Wherever a method is named below, the value is a machine-learned estimate of what it would give, not a calculation or measurement. Some random noise has been added.

Estimated HSE06 predicts the neutral-pair binding energy for the 1NN complex of the Cr interstitial with the P_Ge substitutional defect in SiGe, ordered as zinc blende (the real alloy is random) to be 0.6 eV.
Estimated HSE06 predicts the binding energy (separated minus paired, all defects neutral) for substitutional Be and an interstitial Ta atom side by side in germanium to be 1.9 eV.
The estimated HSE06 result for the total vacancy-dopant binding energy of a monovacancy with one Sn and three Be substituted in its first shell in Ge (remark: all defects neutral) is about 2.4 eV.
For a system consisting of a defect pair in SiGe with interstitial H next to Cu on the Ge sublattice, the estimated HSE06 defect binding energy (pair and separate parts all uncharged, positive means bound) is 1.6 eV.
This section concerns Pd at an interstitial site adjacent to the O-on-Ge substitution in Ge, whose neutral-pair binding energy (positive when the pair is more stable than its separate neutral parts) in estimated HSE06 is about 1.20 eV.
Going by estimated HSE06, the binding energy (neutral pair relative to its separate neutral parts, positive if bound) for one B atom in an interstitial position and Ga at a site normally held by Ge in adjacent positions in the germanium lattice should be about 0.9 eV.
For a complex of one vacancy and two Ga and one Sn on adjoining lattice sites in silicon (remark: all defects neutral), the estimated HSE06 overall binding energy is 3.8 eV.
Estimated total binding energy (energy released on assembling the neutral cluster from isolated neutral defects) for the vacancy-dopant cluster GeAl2V in Si (estimated HSE06): 3.3 eV.
The table lists the estimated HSE06 binding energy (energy released when two neutral defects form a neutral pair) for the Bi-on-Si substitution in the first coordination shell of the Co_i defect in SiGe as 0.29 eV.
Property: association energy (energy released on pairing, with all species neutral); system: a substitutional vanadium atom adjacent to a single Ti interstitial in Ge (Fd-3m); estimated HSE06 value: 1.8 eV.
Property: binding energy (neutral pair relative to its separate neutral parts, positive if bound); system: the nearest-neighbour configuration of Cu occupying one Ge site and substitutional Mg on the Si site in SiGe, ordered as zinc blende (the real alloy is random); estimated HSE06 value: about 1.2 eV.
Estimated HSE06 pair binding energy (neutral charge states, negative if unbound) for one Ge atom in place of a host Si atom adjacent to a substitutional Mg atom in silicon: 0.5 eV.
Estimated HSE06 predicts the trap binding energy (last interstitial only, all species neutral, positive if trapped) for the vacancy-dopant cluster BiV in silicon after capturing interstitial Ni to be about 2.7 eV.
This section concerns an extra Ag atom between lattice sites next to the F_Si substitutional defect in Si (Fd-3m), whose neutral binding energy (referenced to the two isolated neutral defects, positive if pairing is favoured) in estimated HSE06 is 2.8 eV.
We consider a pair of adjacent defects in SiGe, ordered as zinc blende (the real alloy is random) comprising Fe on the Si sublattice and a single Pt interstitial, for which the estimated HSE06 neutral binding energy (referenced to the two isolated neutral defects, positive if pairing is favoured) is about 1.31 eV.
Our estimated HSE06 estimate of the sequential binding energy (energy with which the preformed neutral cluster holds one further neutral interstitial) for one Zr atom in an interstitial position held at the Al3V cluster in Ge is 2.02 eV.
What does estimated HSE06 give for the interstitial binding energy (relative to the existing neutral cluster and a distant neutral interstitial, positive if bound) of the Ta_i defect bound to a vacant site bordered by two Mg in substitutional positions in Ge? 1.9 eV.
